Within ML-r²SCAN, amorphous Si₀.₅₈Y₀.₂₉Ta₀.₁₃O₁.₉₂ (remark: a learned potential made the glass) is found to have a per-atom formation energy of -3.16 eV per atom.
amorphous Ge₀.₃₇As₀.₁₄S₀.₄₉ was studied in ML-r2SCAN+D3 (remark: a learned potential made the glass), where its per-atom formation energy equals -0.15 eV per atom.
amorphous Ga₀.₀₈Ge₀.₁As₀.₂₇Se₀.₅₅ was studied in ML-r2SCAN+D3 (remark: a learned potential made the glass), where its per-atom formation energy equals -0.16 eV per atom.
amorphous Ga₀.₀₇Si₀.₁₄As₀.₂₉Sb₀.₁₂Se₀.₃₈ was studied in ML-r2SCAN+D3 (remark: a learned potential made the glass), where its per-atom formation energy equals -0.17 eV per atom.
amorphous Ge₀.₁₆As₀.₂₂S₀.₆₂ was studied in ML-r2SCAN+D3 (remark: a learned potential made the glass), where its per-atom formation energy equals -0.16 eV per atom.
amorphous Ge₀.₁₅Te₀.₁₄Se₀.₇₁ was studied in ML-r2SCAN+D3 (remark: a learned potential made the glass), where its per-atom formation energy equals -0.03 eV per atom.
Within ML-r2SCAN+D3, amorphous Se₀.₈₇S₀.₁₃ (remark: a learned potential made the glass) is found to have a per-atom formation energy of 0.08 eV per atom.
amorphous Al₀.₇₁Ba₀.₂₆Ge₀.₀₃O₁.₃₈₅ was studied in ML-r²SCAN (remark: a learned potential made the glass), where its per-atom formation energy equals -3.13 eV per atom.
Within ML-r²SCAN, amorphous Al34Mg25Sr23Sb18 oxide (remark: a learned potential made the glass) is found to have a per-atom formation energy of -2.84 eV per atom.
amorphous Ge₀.₁₂Si₀.₁₄As₀.₇₄ was studied in ML-r2SCAN+D3 (remark: a learned potential made the glass), where its per-atom formation energy equals -0.09 eV per atom.
Within ML-r²SCAN, amorphous silicon titanium oxynitride (Ti/(Si+Ti) = 0.42, N/(N+O) = 0.08) (remark: a learned potential made the glass) is found to have a per-atom formation energy of -2.78 eV per atom.
Within ML-r²SCAN, amorphous Si₀.₇₆Sr₀.₂₄O₁.₇₆ (remark: a learned potential made the glass) is found to have a per-atom formation energy of -3.02 eV per atom.
Within ML-r2SCAN+D3, amorphous Ga25Sb75 (remark: a learned potential made the glass) is found to have a per-atom formation energy of -0.13 eV per atom.
amorphous As₀.₅₂Se₀.₄₈ was studied in ML-r2SCAN+D3 (remark: a learned potential made the glass), where its per-atom formation energy equals 0.01 eV per atom.
Within ML-r²SCAN, amorphous lanthanum silicon strontium oxynitride (Si/(La+Si+Sr) = 0.36, Sr/(La+Si+Sr) = 0.08, N/(N+O) = 0.08) (remark: a learned potential made the glass) is found to have a per-atom formation energy of -3.28 eV per atom.
Within ML-r²SCAN, amorphous silicon lanthanum titanium oxynitride (La/(Si+La+Ti) = 0.33, Ti/(Si+La+Ti) = 0.17, N/(N+O) = 0.12) (remark: a learned potential made the glass) is found to have a per-atom formation energy of -3.01 eV per atom.